Q: What does ML-r²SCAN+U give for La14Zn10O31 (Pm) (remark: without LO-TO splitting)?
A: The highest phonon wavenumber at q = 0 (without LO–TO splitting) is 644 cm^-1.

Q: What does ML-r²SCAN+U+rVV10 give for Cl₃MnTl (Pnma) (remark: without LO-TO splitting)?
A: The highest phonon wavenumber at q = 0 (without LO–TO splitting) is 269 cm^-1.

Q: What does ML-r²SCAN give for Al₃Ca₂Nb₂Ni₂Rh (R3m) (remark: without LO-TO splitting)?
A: The highest phonon wavenumber at q = 0 (without LO–TO splitting) is 375 cm^-1.

Task: estimate the ML-r²SCAN result for Tl2UO2Cl4·2H2O (P-1) (remark: without LO-TO splitting).
Answer: highest phonon wavenumber at q = 0 (without LO–TO splitting) 3478 cm^-1

Task: estimate the ML-r²SCAN result for Gd₂O₁₄STe₄ (P-1) (remark: without LO-TO splitting).
Answer: highest phonon wavenumber at q = 0 (without LO–TO splitting) 1087 cm^-1

Q: What does ML-PBE0 give for Ba4Zn2Si6O12(CN2)3N2 (P-1) (remark: without LO-TO splitting)?
A: The highest phonon wavenumber at q = 0 (without LO–TO splitting) is 2184 cm^-1.

Task: estimate the ML-r²SCAN result for Co₄HfSb₄Ti₂ (I-42m) (remark: without LO-TO splitting).
Answer: highest phonon wavenumber at q = 0 (without LO–TO splitting) 283 cm^-1

Q: What does ML-r²SCAN+rVV10 give for Hg₄KSbTe₃ (P-43m) (remark: without LO-TO splitting)?
A: The highest phonon wavenumber at q = 0 (without LO–TO splitting) is 156 cm^-1.

Q: What does ML-r²SCAN give for FeRh2S4 (C2/m) (remark: without LO-TO splitting)?
A: The highest phonon wavenumber at q = 0 (without LO–TO splitting) is 360 cm^-1.

Task: estimate the ML-r²SCAN result for Co₂O₇Si₂ (C2/m) (remark: without LO-TO splitting).
Answer: highest phonon wavenumber at q = 0 (without LO–TO splitting) 1131 cm^-1

Q: What does ML-r²SCAN give for ScNiGe (P2/m) (remark: without LO-TO splitting)?
A: The highest phonon wavenumber at q = 0 (without LO–TO splitting) is 288 cm^-1.

Q: What does ML-PBE0 give for GdAlO3 (Pnma) (remark: without LO-TO splitting)?
A: The highest phonon wavenumber at q = 0 (without LO–TO splitting) is 742 cm^-1.

Q: What does ML-HSE06 give for LiNbO₃ (R3c) (remark: without LO-TO splitting)?
A: The highest phonon wavenumber at q = 0 (without LO–TO splitting) is 914 cm^-1.

Task: estimate the ML-r²SCAN result for CsErMgTe₃ (Cmcm) (remark: without LO-TO splitting).
Answer: highest phonon wavenumber at q = 0 (without LO–TO splitting) 274 cm^-1

Task: estimate the ML-r²SCANh result for BiCr₂O₈Y (F222) (remark: without LO-TO splitting).
Answer: highest phonon wavenumber at q = 0 (without LO–TO splitting) 882 cm^-1

Q: What does ML-r²SCAN give for MoIr (Pmma) (remark: without LO-TO splitting)?
A: The highest phonon wavenumber at q = 0 (without LO–TO splitting) is 220 cm^-1.

Task: estimate the ML-r²SCAN+rVV10 result for K4CdCl6 (R-3c) (remark: without LO-TO splitting).
Answer: highest phonon wavenumber at q = 0 (without LO–TO splitting) 226 cm^-1

Task: estimate the ML-r²SCAN+rVV10 result for P₂Rb₄S₆ (P2₁/c) (remark: without LO-TO splitting).
Answer: highest phonon wavenumber at q = 0 (without LO–TO splitting) 625 cm^-1

Q: What does ML-PBE0 give for O₁₄Sn₇TiZr₂ (P-1) (remark: without LO-TO splitting)?
A: The highest phonon wavenumber at q = 0 (without LO–TO splitting) is 744 cm^-1.

Q: What does ML-HSEsol give for Ba4Sr3Np2BeS16 (P-43m) (remark: without LO-TO splitting)?
A: The highest phonon wavenumber at q = 0 (without LO–TO splitting) is 550 cm^-1.

Task: estimate the ML-r²SCAN result for Na₂NpO₇SrY (P2₁3) (remark: without LO-TO splitting).
Answer: highest phonon wavenumber at q = 0 (without LO–TO splitting) 743 cm^-1

Task: estimate the ML-r²SCANh result for Al₂HfMgN₄ (R-3m) (remark: without LO-TO splitting).
Answer: highest phonon wavenumber at q = 0 (without LO–TO splitting) 816 cm^-1

Task: estimate the ML-r²SCAN result for C12H8O4Pb (C2/c) (remark: without LO-TO splitting).
Answer: highest phonon wavenumber at q = 0 (without LO–TO splitting) 3302 cm^-1

Task: estimate the ML-r²SCAN+rVV10 result for RhSbBr6 (C2) (remark: without LO-TO splitting).
Answer: highest phonon wavenumber at q = 0 (without LO–TO splitting) 241 cm^-1

Task: estimate the ML-r²SCANh result for NbO₆RuSr (P6₃) (remark: without LO-TO splitting).
Answer: highest phonon wavenumber at q = 0 (without LO–TO splitting) 780 cm^-1

Q: What does ML-r²SCAN give for As₃Mg₈Ni₃P₈ (P1) (remark: without LO-TO splitting)?
A: The highest phonon wavenumber at q = 0 (without LO–TO splitting) is 425 cm^-1.

Q: What does ML-r²SCAN give for CV₃Zn₂ (P4₁32) (remark: without LO-TO splitting)?
A: The highest phonon wavenumber at q = 0 (without LO–TO splitting) is 678 cm^-1.

Q: What does ML-r²SCAN give for Ga₂S₂Se₂Zn (C2) (remark: without LO-TO splitting)?
A: The highest phonon wavenumber at q = 0 (without LO–TO splitting) is 340 cm^-1.

Task: estimate the ML-r²SCAN result for Ca₂F₆Zn (P2₁/c) (remark: without LO-TO splitting).
Answer: highest phonon wavenumber at q = 0 (without LO–TO splitting) 485 cm^-1

Q: What does ML-r²SCAN+rVV10 give for As₅InSn₂ (Pbam) (remark: without LO-TO splitting)?
A: The highest phonon wavenumber at q = 0 (without LO–TO splitting) is 230 cm^-1.

Task: estimate the ML-r²SCAN+rVV10 result for BaGe₃S₁₀Y₂ (C2) (remark: without LO-TO splitting).
Answer: highest phonon wavenumber at q = 0 (without LO–TO splitting) 441 cm^-1

Task: estimate the ML-r²SCANh result for AlGaNiO₄ (R3m) (remark: without LO-TO splitting).
Answer: highest phonon wavenumber at q = 0 (without LO–TO splitting) 788 cm^-1